These calculated values have been blurred a little, so none is exact.

Method: approximate r2SCAN; property: ΔE relative to the closest pair (lowest found, q = +1, d = 4.98 Å); structure: the O vacancy paired with a La substitutional on Hf in monoclinic hafnium oxide; value: 1.30 eV.
Approximate HSE06 | the O self-interstitial paired with a Zr substitutional on Y in cubic yttrium oxide | binding energy of the complex (energy cost of separating the pair) for neutral defects | about 3.34 eV
Going by approximate HSE06, the migration barrier along [0 0 1] for Br interstitial migration in tin dioxide (P42/mnm, no. 136, rutile, q = +1) should be 0.76 eV.
For a bilayer with WTeS on top of MoSTe (remark: this method failed a lab check: barrier for holes), the valence band offset of MoSTe with respect to WTeS expected from approximate r2SCAN+rVV10 with HSE06 band edges is about 1.22 eV.
Approximate r2SCAN+rVV10 with HSE06 band edges | HfS2 (0001) [P-3m1] with a TaN (100) [Fm-3m] overlayer (remark: this method failed a lab check: a barrier's change between two metals on one substrate) | p-type Schottky barrier | 1.61 eV
Modelling SnO (001) [P4/nmm] on an Ag2BaS2 (0001) [P-3m1] substrate with approximate r2SCAN+rVV10 with HSE06 band edges, one finds that the conduction band offset of SnO with respect to Ag2BaS2 is -1.0 eV.
In the approximate r2SCAN description of iodine in tantalum at 650 K, the Gibbs free energy of grain boundary segregation is -1.28 eV.
For diffusion of Ta-site Ag via Ta vacancies in tantalum (Im-3m, no. 229, bcc), we find the approximate r2SCAN solute–vacancy pair binding energy (negative = repulsive) to be 0.24 eV.
For P4/mbm Ta3B2(111) on C2/m HgCdO2(11-1) (remark: this method failed a lab check: a barrier's change between two metals on one substrate), the n-type Schottky barrier at the approximate r2SCAN+rVV10 with HSE06 band edges level of theory is about -0.6 eV.
The predicted energy of the highest saddle point for an impurity jump for diffusion of O-site Cl via O vacancies in zirconium silicate (I41/amd, no. 141, zircon-type, q = +3), using approximate r2SCAN, is 3.1 eV.
[approximate r2SCAN+rVV10 with HSE06 band edges] The valence band offset of Cu2ZnSiS4 with respect to V2O5 for Cu2ZnSiS4 (010) [Pmn21] on a V2O5 (001) [P21/m] substrate is about 1.19 eV.
When a Si substitutional on Ga paired with a C substitutional on N in wurtzite gallium nitride is treated with approximate r2SCAN, the binding energy of the complex (energy cost of separating the pair) for C_N[-] + Si_Ga[+] → (C_N–Si_Ga)[0] is 0.85 eV.
The approximate HSE06 result for the binding energy of the complex (energy cost of separating the pair) for neutral defects of F on O's site next to N on O's site in bixbyite In2O3 (Ia-3) is 1.45 eV.
The approximate r2SCAN result for the metastable (+/0) CTL above the VBM of an In substitutional on Ga paired with a C substitutional on N in wurtzite gallium nitride (P63mc, no. 186) is 0.06 eV.
